Crystal  Symmetry  Method  Result
BaO8P2Si  C2/m  ML-HSE06  electronic polarizability 12.6 Å³ per formula unit
Eu3ScIn2Co2Ni  Amm2  ML-r2SCAN  Fermi-level spin polarization 40 %